Machine-learning estimates, not calculations

C in Fd-3m, Y_int in the +3 charge state, diamond-cubic by ML-estimated r2SCAN => migration barrier 2.69 eV
monoclinic ZrO2 in P21/c, Re_Zr-V_Zr pair by ML-predicted HSE06 (remark: shallow levels aren't counted) => -3/-4 ionization level above the VBM 4.54 eV